Machine-learned estimates follow: all values approximate what the named method would give, and none is a calculation or measurement. Some random noise has been added.

The entry for Ru replacing Si neighboring Ga replacing Ge in zinc blende Si0.5Ge0.5 (an ordered alloy) records the estimated DFT-HSE06 E_bind for neutral defects (energy cost of separating the pair) as 0.2 eV.
The segregation energy for the hydrogen interstitial at the buried interface of ReSi-covered Si (111) (remark: an idealized interface), according to estimated DFT-r2SCAN, is -0.84 eV.
In estimated DFT-r2SCAN, the minimum segregation energy (interface minus semiconductor interior, at the most favourable site) associated with the boron interstitial at the LaOs2/Si (111) interface (remark: an idealized interface) is about -3.90 eV.
Applied to a defect pair of an O vacancy defect and a substitutional Sb impurity at the O site in monoclinic ZrO2 (P21/c), estimated DFT-HSE06 gives the E_b (energy released on pairing) for neutral defects as 3.32 eV.
Note on the defect in diamond-cubic Ge made by adding a single copper interstitial to a cluster of four C substituted next to a vacancy: trapping energy (energy released when the neutral cluster binds one more neutral interstitial) with estimated DFT-HSE06 is 3.2 eV.
